Note: every value here is a machine-learned estimate of the named method's result; none was calculated or measured. Some random noise has been added.

We report the ML-predicted HSE06 pair stabilization energy (energy saved by combining two neutral defects into a neutral complex) for a defect pair in rutile SnO2 with interstitial Pt next to the N_O substitutional defect as about 3.0 eV.
The neutral binding energy (referenced to the two isolated neutral defects, positive if pairing is favoured) that ML-predicted HSE06 assigns to a complex of an interstitial B atom and the In-on-Sn substitution at nearest-neighbour separation in litharge-type SnO is 1.1 eV.
For substitutional Ge on the Sn site immediately neighbouring an interstitial Mn atom in litharge-type SnO, the binding energy (drop in energy from two distant neutral defects to one neutral pair) at the ML-predicted HSE06 level of theory is about -0.24 eV.
ML-predicted HSE06 puts the defect-pair binding energy for the first-neighbour pair formed by a single P atom replacing O and interstitial Li in monoclinic ZrO2 (remark: all defects neutral) at 2.5 eV.
The value we adopt for the ML-predicted HSE06 pairwise binding energy of the nearest-neighbour pair of a single Nb interstitial and the V_La defect in hexagonal La2O3 (remark: all defects neutral) is 8.9 eV.
